Surrogate-model predictions (not calculations):

1. YGe3(010)/GaF3(10-14) interface: ML-r²SCAN+rVV10 (remark: this method failed a lab check) W_sep 2.45 J m⁻²
2. Co2IrGa3 in P4/mmm: ML-r2SCAN meta-GGA modulus of elasticity in shear 89 GPa
3. barium nickel pyrophosphate in P2_1/c, #14: ML-r²SCAN+U and HSE06 ε(0) 7.5
4. PbReNbO3F7 in P-1, #2, (010)-oriented surface: ML-r²SCAN+rVV10 surface energy per unit area 0.33 J m⁻²
5. ordered ZnTe0.5S0.5 in P3m1, #156: ML-r²SCAN+rVV10 me* 0.177 m₀
6. Pm-3m Ba3SnO(110) on Pna21 ZnSiN2(010), fit 2: ML-r²SCAN+rVV10 (remark: this method failed a lab check) W_sep 1.12 J m⁻²
7. Pd(001)–corundum-type Al2O3(0001) interface: ML-r²SCAN+rVV10 (remark: this method failed a lab check) W_sep 1.41 J m⁻²
8. C12H12GaN8Tl in P-1, (100) surface, from the bulk band edges: ML-HSE06 hybrid DFT E_vac − E_VBM 6.63 eV
9. Co2Mg5 in R-3m, #166, (11-20)-oriented surface: ML-r2SCAN meta-GGA Ead of F using r²SCAN -2.33 eV
10. VIr3 on a H-terminated diamond(111) substrate: ML-r²SCAN with HSE06 band edges (remark: this method failed a lab check) Schottky barrier Φn 4.60 eV
11. PbH4 bilayer: ML-r²SCAN+rVV10 (remark: this method failed a lab check) work of separation W_sep 0.261 J m⁻²
12. InV2Te4 in C2/m: ML-r2SCAN meta-GGA (remark: without LO-TO splitting) top zone-centre optical mode 235 cm⁻¹
13. amorphous Y22Al18O60: ML-r²SCAN+rVV10 (remark: a learned potential made the glass) energy of formation -3.58 eV per atom
14. Hf2CaN in Immm, (105) surface: ML-r2SCAN meta-GGA surface energy per unit area 1.31 J m⁻²
15. interface of PbTiO3 with LaScO3 grown on SrTiO3(001): an ML model of a dielectric-dependent hybrid+SOC (remark: this method failed a lab check) conduction band discontinuity ΔEc (positive if higher in the second layer) 2.80 eV
16. C10H9N3 in P6_3cm, #185: ML-HSE06 hybrid DFT estimated band gap Eg 3.75 eV